# Values estimated by a neural network for real and hypothetical materials

| Formula | Space group | System | Functional | Result |
|---|---|---|---|---|
| Fr2DyTmS4 | C2/c | - | ML-r²SCAN | mean lattice thermal conductivity with one isotope of each element at 300 K by the Boltzmann equation in r2SCAN 2.2 W/(m K) |
| In2AgLiTe4 | #121 | temperature: 300 | ML-r2SCAN+rVV10 | mean lattice thermal conductivity with one isotope of each element at 300 K by the Boltzmann equation in r2SCAN 2.5 W/(m K) |
| Cs4Hg3Zn3Si2S12 | C2/c | temperature: 300 | ML-r²SCAN | mean lattice thermal conductivity with one isotope of each element at 300 K by the Boltzmann equation in r2SCAN 0.4 W/(m K) |
| Rb6ZrTe17Pb12 | #225 | temperature: 300 | ML-r2SCAN+rVV10 | mean lattice thermal conductivity with one isotope of each element at 300 K by the Boltzmann equation in r2SCAN 0.5 W/(m K) |
| ZnP2 | #15 | - | ML-r2SCAN+rVV10 | mean lattice thermal conductivity with one isotope of each element at 300 K by the Boltzmann equation in r2SCAN 21 W/(m K) |
| Fe2Na3KO6 | #37 | temperature: 300 | ML-r²SCAN | mean lattice thermal conductivity with one isotope of each element at 300 K by the Boltzmann equation in r2SCAN 1.7 W/(m K) |
| RhAsSe | #165 | at 300 K | ML-r²SCAN | isotopically pure lattice thermal conductivity 23 W/(m K) |
| Zn2CuSiSe4 | #82 | - | ML-r2SCAN+rVV10 | mean lattice thermal conductivity with one isotope of each element at 300 K by the Boltzmann equation in r2SCAN 5 W/(m K) |